{"compound": "non-crystalline (TiO2)0.56(CaO)0.44", "method": "ML-r2SCAN+rVV10", "remark": "a learned potential made the glass", "volumetric mass density [g/cc]": 3.5}
{"compound": "non-crystalline (TeO2)0.527(Ta2O5)0.198(TiO2)0.275", "method": "ML-r2SCAN+rVV10", "remark": "a learned potential made the glass", "volumetric mass density [g/cc]": 5.9}